Estimates, from a fitted model

Columns: ML-estimated Debye temperature [K]; ML-estimated H_V [gigapascals]; ML-estimated bulk modulus [GPa]; ML-estimated volume per atom [Å^3]
AgRh2Se4: 172 2.6 92 20
EuY2Bi2: 185 2.0 48.5 31
FeCoSn (space group F-43m): 321 4.5 131 15.2
cubic Si13Eu (space group Fm-3c): 473 8 92 19.5
K0.9Ba0.1: 86.9 0.15 3.57 75
cubic Ca0.8722Lu0.0178Ir4P12 (space group Im-3): 434 12 174 15.8
orthorhombic Cu3Mg5 (space group Pbam): 378 4.4 62 17.6
Te41Zn8: 167 0.9 25.2 32